formula	method	remark	formation energy [eV/atom]
amorphous Al47Zr38Hf15 oxide	ML-r2SCAN+rVV10	a learned potential made the glass	-3.5
amorphous Zr₄₆Mo₃₀N₁₉W₅	ML-DFT-r2SCAN	a learned potential made the glass	-0.4
amorphous Ta₂O₅-TiO₂-PbO-SiO₂ (29 mol% Ta₂O₅, 23.2 mol% PbO and 15.5 mol% SiO₂, balance TiO₂)	ML-r2SCAN+rVV10	a learned potential made the glass	-2.9
amorphous Ge75Al14As11 oxide	ML-r2SCAN+rVV10	a learned potential made the glass	-1.9
amorphous Hf₀.₆₈Ge₀.₁₇Ti₀.₁₅O₂	ML-r2SCAN+rVV10	a learned potential made the glass	-3.3
amorphous Te₆₁Ge₃₀Sb₉	ML-r2SCAN+rVV10	a learned potential made the glass	0.1
amorphous Zr₅₅Nb₃₁Si₁₄	ML-DFT-r2SCAN	a learned potential made the glass	-0.1
amorphous Ga₀.₆₈Al₀.₃₂OxNy (N/(N+O) = 0.11)	ML-r2SCAN+rVV10	a learned potential made the glass	-2.2
amorphous Hf₆₅B₃₅	ML-DFT-r2SCAN	a learned potential made the glass	-0.3
amorphous Ge₃₉Te₃₂Sb₂₉	ML-r2SCAN+rVV10	a learned potential made the glass	0.1
amorphous Al₂O₃-B₂O₃-TiO₂ (18.3 mol% B₂O₃ and 16.5 mol% TiO₂, balance Al₂O₃)	ML-r2SCAN+rVV10	a learned potential made the glass	-3.1
amorphous Se₅₀Bi₂₈Si₂₂	ML-r2SCAN+rVV10	a learned potential made the glass	-0.3
amorphous Se₄₆Zr₃₁Te₂₃	ML-r2SCAN+rVV10	a learned potential made the glass	-1.0
amorphous Au81Zr19 oxide	ML-r2SCAN+rVV10	a learned potential made the glass	-1.3
amorphous Se₄₄Te₂₃Si₂₀Sb₁₃	ML-r2SCAN+rVV10	a learned potential made the glass	-0.2
amorphous Te₃₉As₃₇Se₁₅Sc₉	ML-r2SCAN+rVV10	a learned potential made the glass	-0.1